# Properties predicted by machine learning for possibly hypothetical materials

Q: What does ML-DFT-r2SCAN give for Ir2Ge5 (space group R-3m)?
A: The reflectance (450 nm) is 47.3 %.

Q: What does ML-DFT-r2SCAN give for scandium tantalum carbide (ScTa3C3) (space group I4132)?
A: The reflectance (450 nm) is 45.1 %.